SrCaZnSbN (space group Cmc21, No. 36)
functional: ML-r²SCAN+rVV10
remark: without LO-TO splitting
highest optical phonon frequency at Γ: 553 cm^-1

Cr3Rh2O12 (space group R-3, No. 148)
functional: ML-r²SCAN+U
remark: without LO-TO splitting
highest optical phonon frequency at Γ: 983 cm^-1